A fitted model's guesses for known or invented materials:

[ML-r2SCAN] RaPd2Sn intermetallic [Pmmn, No. 59]: intrinsic resistivity at 300 K = 21.9 μΩ-cm
[ML-r2SCAN] Zr5Si3 on diamond(110): interfacial energy σ = 3.69 J/m2
[ML-r2SCAN+rVV10 with HSE06 band edges] CuAu(101) on MgTiO3(10−14) (ilmenite structure): n-type SBH = 1.43 eV
[ML-r2SCAN+rVV10] Al2O3-B2O3 glass (molar ratio 83:17) (remark: a learned potential made the glass): E = 146 GPa
[ML-r2SCAN] C15H17N5S2 [P-1], (001) surface: surface energy σ = 0.05 J/m2
[ML-GW (G0W0 from r2SCAN)] (NbO2)TaF6 [C2/m, No. 12]: predicted band gap Eg = 7.50 eV
[ML-r2SCAN] film of crystalline Ta3NbC4 on a-ZrO2 (remark: a learned potential made the glass; this method failed a lab check): eWF = 3.91 eV
[ML-r2SCAN+D3] amorphous Sb8Si6Te86 (remark: a learned potential made the glass): formation energy = 0.08 eV per atom